Surrogate-model predictions for materials that may not exist (not first-principles results)

Q: What does an ML model of the study of adsorption in HSE06 (starting from r2SCAN's structures) give for the HfZr5Al2(201) surface [#55]?
A: The energy of adsorption of H2O from the Heyd–Scuseria–Ernzerhof (HSE06) functional is -1.14 eV.

Task: estimate the ML-r2SCAN+rVV10 result for the cubic Mo3Al2C (100)/rhombohedral NaTmS2 (0001) interface (remark: this method failed a lab check).
Answer: work of separation 0.93 J m⁻²

Q: What does ML-r²SCAN give for Ba on top of Ga2AsP (110)?
A: The γ_int is -1.76 J m⁻².

Q: What does ML-r²SCAN give for NNi12O3 [#123]?
A: The plasma energy is 2.23 eV.

Task: estimate the ML-r²SCAN result for the Ba3Al2Sn3(111) surface [#63].
Answer: surface energy per unit area 0.48 J m⁻²

Q: What does ML-r2SCAN with HSE06's shift give for a-Al0.76P0.19Ge0.05O1.715 (remark: a learned potential made the glass; this method failed a lab check)?
A: The predicted optical band gap (Tauc) is 5.59 eV.

Task: estimate the ML-r²SCAN result for an AlTa/ZrO2 stack, with 4.5 interfacial O atoms per nm² (remark: a learned potential made the glass).
Answer: ideal work of separation with unrelaxed surfaces 3.19 J m⁻²

Q: What does ML-r2SCAN with HSE06 band edges give for CuAl2 on top of Si (100), with interfacial B (remark: this method failed a lab check)?
A: The Schottky barrier Φ_n is 0.64 eV.

Task: estimate the ML-HSE06 result for a substitutional Pu impurity at the Ca site in Ba2CaAl2As4 [#12] (remark: further charges may be stable).
Answer: (+/0) donor level above the valence band 0.44 eV

Task: estimate the ML-r2SCAN+rVV10 with HSE06 band edges result for a cubic YH2 (111)/hexagonal Ba4Ta2O9 (0001) Schottky contact (remark: this method failed a lab check).
Answer: Schottky barrier Φ_n 3.47 eV

Q: What does ML-r2SCAN+rVV10 give for a-Sn0.59La0.22Ge0.12Ta0.07O1.925 (remark: a learned potential made the glass)?
A: The formation energy is -2.26 eV atom⁻¹.

Task: estimate the ML-r2SCAN+rVV10 result for RbNa2In4Ti6N13 [P3m1].
Answer: predicted bandgap 0.58 eV

Q: What does ML-r²SCAN give for V4Si16Tc3W [#25]?
A: The plasma energy is 1.79 eV.

Task: estimate the ML-r2SCAN+U+rVV10 result for Mn3Al2V2B2O11 [#5].
Answer: predicted bandgap 1.90 eV

Task: estimate the ML-r2SCAN+rVV10 with HSE06 band edges result for a S vacancy defect in Ge4SeS3 [#2] (optimal growth conditions for forming the defect) (remark: further charges may be stable).
Answer: defect formation energy E^f for a mid-gap Fermi level 1.83 eV

Task: estimate the ML-r²SCAN result for Mg5Ga2 on InGaP2(001).
Answer: γ_int 0.04 J m⁻²

Q: What does ML-r²SCAN give for a neutral Rh vacancy defect in perovskite-type ErRh3B (Rh-rich)?
A: The formation energy E_f is 1.59 eV.

Task: estimate the ML-r²SCAN result for La2BiH3 [#12].
Answer: hole mass 0.57 mₑ

Q: What does ML-r²SCAN give for a Pb3Co/HfO2 stack (remark: a learned potential made the glass)?
A: The ideal work of separation with unrelaxed surfaces is 0.24 J m⁻².

Task: estimate the ML-r2SCAN with HSE06 band edges result for a Ga vacancy defect in SrInGa3O7 [#35] (remark: further charges may be stable).
Answer: (+/0) donor level above the valence band 1.72 eV

Task: estimate the ML-r²SCAN result for ScSbO4 [#113].
Answer: electronic contribution to the dielectric constant from r2SCAN 4.20

Q: What does ML-HSE06 give for the Na2SrGeSe4(110) surface [#121] (from the bulk band edges)?
A: The ionization potential is 4.55 eV.

Task: estimate the ML-r2SCAN with HSE06 band edges result for TiRu on top of O-terminated diamond (111) (remark: this method failed a lab check).
Answer: Schottky barrier Φ_n 3.62 eV

Q: What does ML-r2SCAN+rVV10 give for CuZn(110) on PdCoO2(01−12) (delafossite structure) (remark: this method failed a lab check)?
A: The work of separation is 1.99 J m⁻².

Q: What does ML-r2SCAN+rVV10 with HSE06 band edges give for a cubic RuAl (100)/tetragonal BaSrTi2O6 (100) [perovskite (110)] Schottky contact (remark: this method failed a lab check)?
A: The Schottky barrier Φ_n is 0.31 eV.

Task: estimate the ML-r²SCAN result for the Rh5GaSb2(001) surface [#140].
Answer: workfunction 4.41 eV

Task: estimate the ML-r2SCAN+rVV10 result for SnAsF [#1].
Answer: ΔH_f -1.15 eV atom⁻¹

Task: estimate the ML-r2SCAN+rVV10 with HSE06 band edges result for Fe(110) on Sb2O3(100) (valentinite structure).
Answer: Schottky barrier Φ_n 1.08 eV

Task: estimate the ML-r²SCAN result for Au6Si2Ge [#71].
Answer: predicted bandgap 0.00 eV

Q: What does ML-r²SCAN give for Rb2NpZrO6 [#225] (T = 300 K)?
A: The isotopically pure lattice thermal conductivity is 8.5 W/(m·K).

Task: estimate the ML-r2SCAN+rVV10 with HSE06 band edges result for an orthorhombic Ni2Si (100)/trigonal AlAsO4 (0001) Schottky contact (remark: this method failed a lab check).
Answer: Schottky barrier Φ_n 1.54 eV

Task: estimate the ML-r²SCAN result for a crystalline Pt3W/ZrO2 stack, with 4.5 interfacial O atoms per nm² (remark: a learned potential made the glass).
Answer: ideal work of separation with unrelaxed surfaces 2.87 J m⁻²